At the ML-DFT-r2SCAN level, Cs2Rb4Li3Zr2Pa4Se18 in C2/m (300 K) shows a lattice thermal conductivity along [001] of 0.50 W/m·K.
According to ML-DFT-r2SCAN, Bi2Si3O9 in P63/m (at 300 K) has a lattice thermal conductivity along [001] of 3.15 W/m·K.
At the ML-r2SCAN+U level, Zn2CrV3O8 in R-3 (300 K) shows a lattice thermal conductivity along [001] of 27.1 W/m·K.
At the ML-r2SCAN+U level, CoP4O12 in P-1 (300 K) shows a lattice thermal conductivity along [001] of 2.41 W/m·K.